Properties predicted by machine learning:

Task: estimate the ML-DFT (r2SCAN) result for Ti2Fe2Al (P42/mnm) (remark: probably metallic, and in good metals electrons carry most of the heat).
Answer: minimum phonon thermal conductivity 1.22 W/(m·K)